formula & space group & system & functional & heat-capacity-weighted anharmonic linewidth-to-frequency ratio in percent \\
\hline
NaBaAlTeO$_6$ & P4/nmm, No. 129 & 300 K & ML-DFT-r2SCAN & 2.4 \\
Sc$_3$InNi$_4$O$_{10}$ & C2, No. 5 & 300 K & ML-r2SCAN+rVV10 & 1.5 \\
Zn3Ga2N4 & Pnna & at 300 K & ML-DFT-r2SCAN & 2.0 \\
Sr4MgNiO6 & Pnma & at 300 K & ML-DFT-r2SCAN & 2.9 \\